{"formula": "Y5GaS9", "sg": "No. 7", "case": "temperature: 300", "xc": "ML-r2SCAN meta-GGA", "κL (avg., isotopically pure, 300 K, r2SCAN-BTE) [W/m·K]": 1.19}
{"formula": "melt-quenched amorphous lanthanum hafnium tungsten oxide (La0.64Hf0.27W0.09O1.77)", "xc": "ML-r²SCAN with HSE06's shift", "remark": "a learned potential made the glass; this method failed a lab check", "predicted Tauc optical gap [eV]": 4.56}
{"formula": "GaRh3O6", "sg": "No. 10", "xc": "ML-r2SCAN meta-GGA", "predicted band-gap energy [eV]": 0.60}
{"formula": "a-SiO2/a-HfO2 heterostructure with a ternary oxide interlayer of 50 cation% Rb and 50 cation% Tb", "xc": "ML-r2SCAN meta-GGA", "remark": "a learned potential made the glass; this method failed a lab check; the HfO2 is largely crystalline", "threshold voltage shift [V]": -1.210}
{"formula": "MgS0.375Se0.5625Te0.0625/GaP on GaAs(001)", "xc": "ML-HSE06 with spin–orbit coupling", "remark": "this method failed a lab check", "valence band discontinuity ΔEv (positive if higher in MgS0.375Se0.5625Te0.0625) [eV]": -1.13}
{"formula": "4H-SiC(000-1) covered by Mo3Si", "xc": "ML-r²SCAN with HSE06 band edges", "remark": "this method failed a lab check", "electron Schottky barrier [eV]": 1.44}
{"formula": "amorphous Si61Mo29C10 at 1.970 g/cm³", "xc": "ML-r²SCAN+rVV10", "remark": "a learned potential made the glass", "formation energy per atom [eV per atom]": 0.23}
{"formula": "Na2LuWO4(PO4)", "sg": "No. 73", "xc": "ML-r2SCAN meta-GGA", "effective mass of electrons [m₀]": 4.0}
{"formula": "largely disordered ScTi deposited on amorphous HfO2, with 4.5 interfacial O atoms per nm²", "xc": "ML-r2SCAN meta-GGA", "remark": "a learned potential made the glass", "unrelaxed interfacial separation energy per unit area [J/m2]": 4.13}
{"formula": "stack of two MoZnTeO6 monolayers", "xc": "ML-r²SCAN+rVV10", "remark": "this method failed a lab check", "work of adhesion (Wad) [J/m2]": 0.539}
{"formula": "Y6Mg2Sc2SiTe3", "sg": "No. 156", "xc": "ML-r2SCAN meta-GGA", "ρ(300 K) [μΩ-cm]": 106}
{"formula": "Hf7TeO16", "sg": "P1", "xc": "ML-r2SCAN meta-GGA", "predicted band-gap energy [eV]": 3.62}
{"formula": "NaTlSb4", "sg": "No. 5", "case": "(1 1 0) surface plane", "xc": "ML-r²SCAN+rVV10", "surface energy γ [J/m2]": 0.39}
{"formula": "crystalline NiRh deposited on amorphous Al2O3, with 2 interfacial O atoms per nm²", "xc": "ML-r2SCAN meta-GGA", "remark": "a learned potential made the glass", "unrelaxed interfacial separation energy per unit area [J/m2]": 1.52}
{"formula": "Tb2Ti2O5S2", "sg": "No. 139", "case": "Al at the Ti position, optimal growth conditions for forming the defect", "xc": "ML-r²SCAN with HSE06 band edges", "remark": "further charges may be stable", "formation energy with the Fermi level at midgap [eV]": 0.37}
{"formula": "MgScAs3WO13", "sg": "No. 148", "xc": "ML-r2SCAN meta-GGA", "B0 [GPa]": 61}